Neural-network predictions for materials that may not exist (not simulated directly)

ML-r²SCAN run on ScCo2B4 (Immm) finished: average linear thermal expansion coefficient at 300 K = 7.0 ×10⁻⁶ K⁻¹
ML-r²SCAN run on Hf4C5 (I4/m) finished: average linear thermal expansion coefficient at 300 K = 5.7 ×10⁻⁶ K⁻¹
ML-r²SCAN run on CsGaC9Te2 (C2/m) finished: average linear thermal expansion coefficient at 300 K = 12.2 ×10⁻⁶ K⁻¹
ML-r2SCAN, quasi-harmonic to first order run on Hf3Au3Sb4 (I-43d) finished: r²SCAN orientation-averaged coefficient of linear thermal expansion at 300 K = 12.9 ×10⁻⁶ K⁻¹
ML-r2SCAN, quasi-harmonic to first order run on Np2InTe (R-3m) finished: r²SCAN orientation-averaged coefficient of linear thermal expansion at 300 K = 12.3 ×10⁻⁶ K⁻¹
ML-r2SCAN, quasi-harmonic to first order run on MgSiO4 (Cmc2_1) finished: r²SCAN orientation-averaged coefficient of linear thermal expansion at 300 K = 3.8 ×10⁻⁶ K⁻¹
ML-r²SCAN run on Cr2B (P-1) finished: average linear thermal expansion coefficient at 300 K = 6.6 ×10⁻⁶ K⁻¹
ML-r²SCAN run on NiHf3S6 (Pnma) finished: average linear thermal expansion coefficient at 300 K = 9.9 ×10⁻⁶ K⁻¹
ML-r2SCAN, quasi-harmonic to first order run on Cr2Ti2O7 (P-1) finished: r²SCAN orientation-averaged coefficient of linear thermal expansion at 300 K = 5.5 ×10⁻⁶ K⁻¹
ML-r2SCAN, quasi-harmonic to first order run on ScHf4C5 (Immm) finished: r²SCAN orientation-averaged coefficient of linear thermal expansion at 300 K = 5.8 ×10⁻⁶ K⁻¹
ML-r2SCAN, quasi-harmonic to first order run on Hf15Al16Zn8Co4B8 (Immm) finished: r²SCAN orientation-averaged coefficient of linear thermal expansion at 300 K = 8.9 ×10⁻⁶ K⁻¹
ML-r2SCAN, quasi-harmonic to first order run on Hf9VSi6Ni12Ir7 (Amm2) finished: r²SCAN orientation-averaged coefficient of linear thermal expansion at 300 K = 8.0 ×10⁻⁶ K⁻¹
ML-r2SCAN, quasi-harmonic to first order run on Tm2LuAl2B12 (R32) finished: r²SCAN orientation-averaged coefficient of linear thermal expansion at 300 K = 6.0 ×10⁻⁶ K⁻¹
ML-r²SCAN run on RbK2Bi (Fm-3m) finished: average linear thermal expansion coefficient at 300 K = 37.8 ×10⁻⁶ K⁻¹
ML-r²SCAN run on YCrW2O8 (P2/c) finished: average linear thermal expansion coefficient at 300 K = 4.5 ×10⁻⁶ K⁻¹
ML-r²SCAN run on Sc2CrAsO7 (P2/m) finished: average linear thermal expansion coefficient at 300 K = 5.8 ×10⁻⁶ K⁻¹